- Pt₃Sn(111)/SnS monolayer: ML-r2SCAN+rVV10 with HSE06 band edges (remark: this method failed a lab check) barrier height ΦBn 1.07 eV
- Bi(011̄2)/Sb₂Te₃ monolayer: ML-r2SCAN+rVV10 with HSE06 band edges (remark: this method failed a lab check) barrier height ΦBn -0.15 eV
- NbC(100)/GaTe monolayer: ML-r2SCAN+rVV10 with HSE06 band edges (remark: this method failed a lab check) barrier height ΦBn 0.30 eV
- monolayer GaTe on VS2: ML-r2SCAN+rVV10 with HSE06 band edges (remark: this method failed a lab check) barrier height ΦBn 1.61 eV
- monolayer TiS3 on Ir(100): ML-r2SCAN+rVV10 with HSE06 band edges (remark: this method failed a lab check) barrier height ΦBn 0.07 eV
- Td-WTe₂/WSi₂N₄ monolayer: ML-r2SCAN+rVV10 with HSE06 band edges (remark: this method failed a lab check) barrier height ΦBn 1.58 eV
- Ir(100)/phosphorene monolayer: ML-r2SCAN+rVV10 with HSE06 band edges (remark: this method failed a lab check) barrier height ΦBn 0.28 eV
- NiSi₂(110)/WSSe monolayer (Se side down): ML-r2SCAN+rVV10 with HSE06 band edges (remark: this method failed a lab check) barrier height ΦBn 1.45 eV
- ZrC(100)/PtSe₂ monolayer: ML-r2SCAN+rVV10 with HSE06 band edges (remark: this method failed a lab check) barrier height ΦBn 0.49 eV
- monolayer WSi2N4 on In(101): ML-r2SCAN+rVV10 with HSE06 band edges (remark: this method failed a lab check) barrier height ΦBn 0.76 eV
- Cu(100)/SnO monolayer: ML-r2SCAN+rVV10 with HSE06 band edges (remark: this method failed a lab check) barrier height ΦBn 1.59 eV
- HfSiS/WSe₂ monolayer: ML-r2SCAN+rVV10 with HSE06 band edges (remark: this method failed a lab check) barrier height ΦBn 1.27 eV
- Nb₂CS₂/ZrSe₃ monolayer: ML-r2SCAN+rVV10 with HSE06 band edges (remark: this method failed a lab check) barrier height ΦBn 0.94 eV
- Pd(111)/SnS₂ monolayer: ML-r2SCAN+rVV10 with HSE06 band edges (remark: this method failed a lab check) barrier height ΦBn 0.38 eV
- monolayer PtTe2 on 1T-TaS2: ML-r2SCAN+rVV10 with HSE06 band edges (remark: this method failed a lab check) barrier height ΦBn 0.84 eV
- Ti(0001)/MoTe₂ monolayer: ML-r2SCAN+rVV10 with HSE06 band edges (remark: this method failed a lab check) barrier height ΦBn 0.62 eV
- monolayer PdS2 on IrO2(110): ML-r2SCAN+rVV10 with HSE06 band edges (remark: this method failed a lab check) barrier height ΦBn 1.14 eV
- TiSe₂/SnS₂ monolayer: ML-r2SCAN+rVV10 with HSE06 band edges (remark: this method failed a lab check) barrier height ΦBn 0.51 eV
- As(0001)/SnSe monolayer: ML-r2SCAN+rVV10 with HSE06 band edges (remark: this method failed a lab check) barrier height ΦBn 1.03 eV
- Ru(101̄0)/ZrNCl monolayer: ML-r2SCAN+rVV10 with HSE06 band edges (remark: this method failed a lab check) barrier height ΦBn 0.09 eV
- Au(111)/GaSe monolayer: ML-r2SCAN+rVV10 with HSE06 band edges (remark: this method failed a lab check) barrier height ΦBn 1.03 eV
- Pt₃Sn(111)/phosphorene monolayer: ML-r2SCAN+rVV10 with HSE06 band edges (remark: this method failed a lab check) barrier height ΦBn 0.44 eV
- Cu(111)/ZrS₃ monolayer: ML-r2SCAN+rVV10 with HSE06 band edges (remark: this method failed a lab check) barrier height ΦBn 0.15 eV
- Rh(111)/SnS₂ monolayer: ML-r2SCAN+rVV10 with HSE06 band edges (remark: this method failed a lab check) barrier height ΦBn 0.43 eV
- Hf(0001)/MoS₂ monolayer: ML-r2SCAN+rVV10 with HSE06 band edges (remark: this method failed a lab check) barrier height ΦBn 0.88 eV
- Pd(100)/α-In₂Se₃ monolayer (octahedral In down): ML-r2SCAN+rVV10 with HSE06 band edges (remark: this method failed a lab check) barrier height ΦBn -0.15 eV
- Ir(111)/WSSe monolayer (Se side down): ML-r2SCAN+rVV10 with HSE06 band edges (remark: this method failed a lab check) barrier height ΦBn 1.15 eV
- Ga(010)/BiOI monolayer: ML-r2SCAN+rVV10 with HSE06 band edges (remark: this method failed a lab check) barrier height ΦBn -0.36 eV
- monolayer BiOCl on TaS2: ML-r2SCAN+rVV10 with HSE06 band edges (remark: this method failed a lab check) barrier height ΦBn 1.42 eV
- Al(110)/PtSe₂ monolayer: ML-r2SCAN+rVV10 with HSE06 band edges (remark: this method failed a lab check) barrier height ΦBn 0.86 eV
- Mo(110)/SnSe monolayer: ML-r2SCAN+rVV10 with HSE06 band edges (remark: this method failed a lab check) barrier height ΦBn 0.70 eV
- Bi(0001)/MoTe₂ monolayer: ML-r2SCAN+rVV10 with HSE06 band edges (remark: this method failed a lab check) barrier height ΦBn 0.30 eV